| Crystal | Symmetry | Case | Functional | Remark | Result |
|---|---|---|---|---|---|
| cubic Ge4Si7Sn21Zr32 | No. 217 | - | ML-r2SCAN meta-GGA | - | bulk modulus B 112 GPa |
| a-SiO2/(In,Nb)Ox/a-HfO2 (In:Nb = 50:50 in the interlayer) | - | - | ML-r2SCAN meta-GGA | a learned potential made the glass; this method failed a lab check; the HfO2 is largely crystalline | threshold voltage shift -0.139 V |
| BaRhAuSb2 | P4/nmm | - | ML-r2SCAN meta-GGA | - | E_form -0.78 eV atom⁻¹ |
| amorphous Si0.6La0.4O1.8 on monolayer MoS2 | - | - | ML-r²SCAN with hybrid band edges | a learned potential made the glass; this method failed a lab check | conduction band offset (insulator minus the semiconductor) 3.26 eV |
| a-In15.5Ga9.7Sn6.1W4.7O64 | - | - | ML-r²SCAN+rVV10 | a learned potential made the glass | formation energy per atom -1.91 eV atom⁻¹ |
| tetragonal Ca3Ga5In5Sr2 | No. 121 | single Ga ↔ In site swap, charge: 0 | ML-r2SCAN meta-GGA | - | defect formation energy E_form of a closely spaced antisite pair -0.04 eV |
| rhombohedral AlLaO3 | No. 167 | neutral vacancy on the Al sublattice, Al-rich | ML-r2SCAN meta-GGA | - | formation energy 13.17 eV |
| monoclinic PrRbS4Si(001) surface | No. 4 | from the bulk band edges | ML-HSE06 hybrid DFT | 4f levels left out | VBM depth below vacuum 4.62 eV |